Estimates, from a fitted model

compound | ML-estimated fundamental gap [eV]
Nb11(RbO6)5 3.6
Cu0.53Al1.47Se1.9 2.3
Na0.95K0.05Ge2N3 3.4
KI0.5Br0.5 (Fm-3m) 6.3
Be3As1.77P0.23 1.4
Ba2Zn(TbO3)2 4.6
cesium hexafluoroosmate(IV) (Cs2OsF6) (Fm-3m) 1.9
HfNF 3.3
Sc2TiMoO8 3.3
La9.8Y0.2Se14O 2.0
La3Ge2Bi3S6Br14 2.3
Bi2ClBrSc2 0.49
K3AlTe3 2.8
In1.61Al0.39CuO3.5 2.3
Sr4Mo2H2O11 3.8
Co(GeN)3 1.5